# Surrogate-model predictions for possibly hypothetical materials

Crystal, Symmetry, Functional, Shear elastic modulus [GPa]
NaLiSrMgP2, P3m1, ML-r²SCAN, 36.0